Estimated by a model fitted to DFT

rock-salt LiI(100) on a cubic SrO(100) substrate
functional: surrogate r2SCAN+rVV10
work of separation: 0.4 J/m²

rhombohedral Sb2Te2Se(0001) on an antiperovskite K3AuO(100) substrate
functional: surrogate r2SCAN+rVV10
work of separation: 0.3 J/m²

NiAl(110) on a LiCl(110) substrate
functional: surrogate r2SCAN+rVV10
remark: this method failed a lab check: a work of adhesion's change between two substrates
work of separation: 0.4 J/m²

rhombohedral NaInSe2(01-12) on a cubic CdS(110) substrate
functional: surrogate r2SCAN+rVV10
work of separation: 0.4 J/m²

cubic Nb3Sn(100) on a tetragonal Dy2O2Te(102) substrate
functional: surrogate r2SCAN+rVV10
remark: this method failed a lab check: work of separation
work of separation: 1.7 J/m²

cubic CsHgF3(100) on a sodalite-type Ca4Al6O13(100) substrate
functional: surrogate r2SCAN+rVV10
work of separation: 1.8 J/m²

hexagonal AuSn(10-10) on an antiperovskite Ti3InN(100) substrate
functional: surrogate r2SCAN+rVV10
work of separation: 2.3 J/m²

hexagonal V2AlC(0001) on a hexagonal CuS(0001) substrate
functional: surrogate r2SCAN+rVV10
work of separation: 4.7 J/m²

rutile RuO2(100) on a tetragonal Hf2Si(001) substrate
functional: surrogate r2SCAN+rVV10
work of separation: 5.5 J/m²

Pt(001) on a TiB(210) substrate
functional: surrogate r2SCAN+rVV10
remark: this method has passed no lab check, and failed one on pairs that react
work of separation: 5.4 J/m²

P63/mmc NiSb(10-10) on Pm-3m TiRu(100)
functional: surrogate r2SCAN+rVV10
work of separation: 2.8 J/m²

cubic LaRu2(100) on an orthorhombic SiS2(110) substrate
functional: surrogate r2SCAN+rVV10
remark: this method failed a lab check: work of separation
work of separation: 1.6 J/m²

CsCl-type TbZn(111) on a hexagonal TiB2(10-12) substrate
functional: surrogate r2SCAN+rVV10
work of separation: 3.5 J/m²

tetragonal ZnGeAs2(100) on a tetragonal SrMoO4(001) substrate
functional: surrogate r2SCAN+rVV10
work of separation: 0.7 J/m²

P-3m1 Ta2C(10-10) on Cmcm Nb2B3(010)
functional: surrogate r2SCAN+rVV10
work of separation: 5.5 J/m²

Al(111) on an Al-terminated Ta2AlC(0001) substrate
functional: surrogate r2SCAN+rVV10
remark: this method has passed no lab check, and failed one on pairs that react
work of separation: 2.4 J/m²

cubic CuI(110) on a trigonal SrMg2Bi2(0001) substrate
functional: surrogate r2SCAN+rVV10
work of separation: 0.5 J/m²

Au(001) on an Al-terminated Ta2AlC(0001) substrate
functional: surrogate r2SCAN+rVV10
remark: this method has passed no lab check, and failed one on pairs that react
work of separation: 3.5 J/m²

cubic TiN(100) on a δ-ZnCl2(010) substrate
functional: surrogate r2SCAN+rVV10
remark: this method failed a lab check: work of separation
work of separation: 0.7 J/m²

Fm-3m Cu(100) on Pm-3n Mo3Si(100)
functional: surrogate r2SCAN+rVV10
work of separation: 3.9 J/m²

hexagonal Nb2AlC(10-10) on an orthorhombic Pt2Ge3(100) substrate
functional: surrogate r2SCAN+rVV10
work of separation: 2.5 J/m²

cubic Ir(111) on a tetragonal W2B(211) substrate
functional: surrogate r2SCAN+rVV10
work of separation: 5.8 J/m²

P63/mmc Ti2AlN(0001) on Cmcm CaTi2O4(010)
functional: surrogate r2SCAN+rVV10
work of separation: 4.1 J/m²

orthorhombic CoB(001) on a monoclinic As2Te3(100) substrate
functional: surrogate r2SCAN+rVV10
remark: this method failed a lab check: work of separation
work of separation: 1.7 J/m²

cubic ScS(100) on a TiO2(100) [P42/mnm] substrate
functional: surrogate r2SCAN+rVV10
remark: this method failed a lab check: work of separation
work of separation: 1.4 J/m²

P42/mnm RuO2(110) on R-3 MgPSe3(0001)
functional: surrogate r2SCAN+rVV10
remark: this method failed a lab check: work of separation
work of separation: 0.5 J/m²

Pm-3n Cr3Si(110) on Fm-3m BaF2(110)
functional: surrogate r2SCAN+rVV10
remark: this method failed a lab check: work of separation
work of separation: 1.2 J/m²

cubic V3Sb(111) on a β-Zr2N2S(0001) substrate
functional: surrogate r2SCAN+rVV10
remark: this method failed a lab check: work of separation
work of separation: 2.9 J/m²

hexagonal Sm(0001) on an AuCu3-type TmIn3(100) substrate
functional: surrogate r2SCAN+rVV10
work of separation: 2.3 J/m²

orthorhombic BaAg2(121) on a cubic CoSi(100) substrate
functional: surrogate r2SCAN+rVV10
work of separation: 2 J/m²

hexagonal Hf(10-10) on an orthorhombic SrSi6N8(100) substrate
functional: surrogate r2SCAN+rVV10
remark: this method failed a lab check: work of separation
work of separation: 4.3 J/m²

P63/mmc C(0001) on Im-3m Ta(100)
functional: surrogate r2SCAN+rVV10
work of separation: 1.5 J/m²